Estimates for ideal, clean interfaces

With surrogate r²SCAN+rVV10, we obtain for Pm-3m BaSnO3(100) on Fdd2 Sr3As4(110) a work of separation of 1.59 J/m². With surrogate r²SCAN+rVV10, we obtain for cubic YIr2 (110) deposited on cubic ZnSe2 (110) (remark: this method failed a lab check: work of separation) a work of separation of 2.97 J/m². Calculations on fluorite-structured ThO2 (110) covered by Na (110) with surrogate r²SCAN+rVV10 (remark: this method failed a lab check: a work of adhesion's change between two substrates) yield a work of separation of 0.53 J/m². Calculations on Ir(111) on AlN(11−20) (wurtzite structure) with surrogate r²SCAN+rVV10 (remark: this method failed its lab check) yield a work of separation of 2.4 J/m².